formula  method  remark  interfacial work of separation [J/m²]
PtSe₂ (0001) [P-3m1] on top of TiO₂ (100) [P4₂/mnm]  ML-r2SCAN+rVV10  this method failed a lab check  0.3
La₂Pd₂O₅ (110) [P4₂/m] on top of Li₃Sb (110) [Fm-3m], fit 4  ML-r2SCAN+rVV10  this method failed a lab check  1.5